Surrogate-model predictions

crystal & system & functional & association energy for neutral defects (energy cost of separating the pair) [eV] \\
\hline
cubic CdTe & I–Ni complex (I_Te–Ni_i) & estimated HSE06 & 0.11 \\